Properties predicted by machine learning for materials that may not exist:

Calculations on Cd2Si3HgPt3S6 (P321) (at 300 K) with ML-r2SCAN meta-GGA yield an isochoric heat capacity of 1.81 MJ/(m³ K).